In place of calculations or measurements, all entries below give a machine-learned model's estimate of what the named method would yield. Some random noise has been added.

As for the 1NN complex of an empty Mo lattice site with C occupying one Se site in monolayer MoSe2, the neutral-pair binding energy (positive when the pair is more stable than its separate neutral parts) with surrogate HSE06 comes out at 1.3 eV.
For a single Ni interstitial paired with an extra Ag atom between lattice sites at nearest-neighbour distance in rhombohedral LaAlO3 (remark: all defects neutral), the pair binding energy expected from surrogate HSE06 is 0.92 eV.
Surrogate HSE06 binding energy (cost of moving the two defects far apart, all species neutral) for the nearest-neighbour configuration of the Y monovacancy and one S atom in place of a host O atom in bixbyite Y2O3: about 2.4 eV.
In the surrogate HSE06 description of the Au_In substitutional defect and interstitial Ta side by side in crystalline InGaZnO4, with Ga and Zn ordered in rows, the pair binding energy (neutral charge states, negative if unbound) is 4.6 eV.
Result for monolayer WSe2 containing one Cu atom adsorbed on the sheet and an extra Pt atom on the monolayer as nearest neighbours, surrogate HSE06 level, neutral complex binding energy: 1.0 eV.
When the nearest-neighbour pair of the Li interstitial and the Hf interstitial in polar orthorhombic HfO2 is treated with surrogate HSE06, the neutral complex binding energy is about -0.5 eV.
Evaluating the binding energy (energy released when two neutral defects form a neutral pair) for a complex of a vacant O site and interstitial Sc at nearest-neighbour separation in θ-Al2O3 with surrogate HSE06 gives 2.0 eV.
In the case of Zr at an interstitial site paired with Na at a site normally held by Ge at nearest-neighbour distance in quartz-type GeO2, the defect-pair binding energy (all species neutral, positive for attraction) from surrogate HSE06 is about 8.6 eV.
The pairwise binding energy for the Au_i defect directly beside Nb occupying one Ca site in CaF2 (remark: all defects neutral), according to surrogate HSE06, is 4.59 eV.
Result for a complex of one Zn atom in an interstitial position and Na occupying one Cu site at nearest-neighbour separation in cuprite Cu2O (remark: all defects neutral), surrogate HSE06 level, defect-defect binding energy: 1.3 eV.
Result for interstitial Mn taken up by the O monovacancy in MgO (Fm-3m), surrogate HSE06 level, neutral complex binding energy: 4.2 eV.
Using surrogate HSE06, we find that the pair binding energy (energy of the isolated neutral defects minus that of the neutral pair) for a vacancy left by a missing O atom paired with the H-on-O substitution at nearest-neighbour distance in SnO (P4/nmm) is 0.1 eV.
Q: What is the surrogate HSE06 pairing energy (isolated neutral defects minus neutral pair, positive if bound) for the nearest-neighbour pair of Te occupying one O site and a single Ga atom replacing Hf in HfSiO4 (I41/amd)? A: about 3.1 eV.
The surrogate HSE06 pair binding energy for HfO2 (P21/c) with Mg at a site normally held by Hf sitting right next to one Li atom in place of a host Hf atom (remark: all defects neutral) is about 0.4 eV.
This section concerns the nearest-neighbour configuration of a single Li atom replacing Ga and an interstitial Pt atom in In0.5Ga0.5As, with In and Ga in alternate (001) planes (the real alloy is mostly random) (remark: all defects neutral), whose binding energy in surrogate HSE06 is 1.2 eV.
For Bi on the Te sublattice immediately neighbouring the Se-on-Te substitution in ZnTe (F-43m) (remark: all defects neutral), the defect-pair binding energy expected from surrogate HSE06 is 0.1 eV.
For a system consisting of Fe at an interstitial site and the In-on-Zr substitution side by side in HfZrO4 (Pc), the surrogate HSE06 binding energy (energy released when two neutral defects form a neutral pair) is 4.6 eV.
